Q: What does ML-r2SCAN+rVV10 give for Pnnm CaBr2(100) on Ia-3 AgSbF6(100)?
A: The interface dipole barrier is 0.80 eV.

Task: estimate the ML-r2SCAN+rVV10 result for a hexagonal Si3N4(10-10)/Cu2GeSe3(010) stack.
Answer: interface dipole barrier 0.49 eV

Q: What does ML-r2SCAN+rVV10 give for a Si2CN4(100)/CdZnTe2(100) [zincblende (110)] stack?
A: The interface dipole barrier is 0.67 eV.

Q: What does ML-r2SCAN+rVV10 give for a TbHg(110)/LaSF(001) stack?
A: The interface dipole barrier is -0.55 eV.

Task: estimate the ML-r2SCAN+rVV10 result for an IrO2(101)/Ba3P4(110) stack.
Answer: interface dipole barrier 2.27 eV

Task: estimate the ML-r2SCAN+rVV10 result for an AlInAs2(100) [zincblende (110)]/ZnAl2O4(110) stack, fit 2.
Answer: interface dipole barrier 0.21 eV

Task: estimate the ML-r2SCAN+rVV10 result for a PdTe2(0001)/SrGa2Te4(010) stack.
Answer: interface dipole barrier 0.88 eV

Task: estimate the ML-r2SCAN+rVV10 result for F-43m GaAs(100) on R-3m Th3N4(0001), fit 2.
Answer: interface dipole barrier 0.94 eV

Q: What does ML-r2SCAN+rVV10 give for Immm Li2PdO2(011) on Cmc21 Al4CO4(010)?
A: The interface dipole barrier is -1.99 eV.

Q: What does ML-r2SCAN+rVV10 give for a cubic ZnS(110)/Ge2Bi2Te5(0001) [P-3m1] stack?
A: The interface dipole barrier is 0.27 eV.

Task: estimate the ML-r2SCAN+rVV10 result for I4/mmm NbGa3(001) on F-43m CdTe(100).
Answer: interface dipole barrier -0.30 eV

Q: What does ML-r2SCAN+rVV10 give for a NbAu2(10-10)/Si(111) stack, fit 2?
A: The interface dipole barrier is -0.57 eV.

Task: estimate the ML-r2SCAN+rVV10 result for a RbF(100)/rhombohedral Al2O3(0001) stack.
Answer: interface dipole barrier -2.10 eV

Task: estimate the ML-r2SCAN+rVV10 result for a KMgH3(100)/GaAs(110) stack.
Answer: interface dipole barrier -1.99 eV

Q: What does ML-r2SCAN+rVV10 give for a Nd2O2Se(0001)/LaSF(001) stack?
A: The interface dipole barrier is -1.11 eV.

Task: estimate the ML-r2SCAN+rVV10 result for an Y3Al5O12(110)/InGaAs2(001) [zincblende (100)] stack.
Answer: interface dipole barrier -1.49 eV

Task: estimate the ML-r2SCAN+rVV10 result for a TmNiSb(110)/Cu2HgSiS4(110) stack.
Answer: interface dipole barrier -0.77 eV

Task: estimate the ML-r2SCAN+rVV10 result for a RbSmS2(0001)/Cu2CdSnS4(103) stack, fit 3.
Answer: interface dipole barrier -3.12 eV

Q: What does ML-r2SCAN+rVV10 give for Pnma SrH2(100) on R-3m LiRhO2(0001)?
A: The interface dipole barrier is 1.67 eV.

Task: estimate the ML-r2SCAN+rVV10 result for Pbam PbZrO3(001) on Cmcm Ta3N5(110).
Answer: interface dipole barrier -1.37 eV

Task: estimate the ML-r2SCAN+rVV10 result for P42/mnm MoO2(100) on Pnma LaRhO3(110).
Answer: interface dipole barrier 2.62 eV

Task: estimate the ML-r2SCAN+rVV10 result for a ThP(100)/BaSrTi2O6(110) [perovskite (100)] stack.
Answer: interface dipole barrier -1.14 eV

Task: estimate the ML-r2SCAN+rVV10 result for F-43m LiAlGe(100) on P21/m HfSe3(001).
Answer: interface dipole barrier -1.08 eV

Q: What does ML-r2SCAN+rVV10 give for a Na2PtO2(001)/RbErO2(0001) stack?
A: The interface dipole barrier is 0.78 eV.

Task: estimate the ML-r2SCAN+rVV10 result for a LaLuO3(001)/AlInP2(100) [zincblende (110)] stack.
Answer: interface dipole barrier -1.99 eV

Task: estimate the ML-r2SCAN+rVV10 result for a Pd3B(010)/AlInP2(001) [zincblende (100)] stack, fit 4.
Answer: interface dipole barrier 0.14 eV

Task: estimate the ML-r2SCAN+rVV10 result for a SrAu2O4(110)/InSb(110) stack.
Answer: interface dipole barrier 0.85 eV

Task: estimate the ML-r2SCAN+rVV10 result for P-3m1 Sm2O2Se(01-11) on F-43m ScPdSb(100).
Answer: interface dipole barrier -0.70 eV

Task: estimate the ML-r2SCAN+rVV10 result for a SrTa2O6(100)/La2SiO5(010) stack, fit 3.
Answer: interface dipole barrier 0.38 eV

Task: estimate the ML-r2SCAN+rVV10 result for a CoSi2(111)/BaSiF6(11-20) stack.
Answer: interface dipole barrier 0.92 eV

Q: What does ML-r2SCAN+rVV10 give for a Ga2Se3(010)/RbI(100) stack?
A: The interface dipole barrier is 1.03 eV.

Q: What does ML-r2SCAN+rVV10 give for a GaAs(110)/AlInP2(001) [zincblende (100)] stack?
A: The interface dipole barrier is 0.43 eV.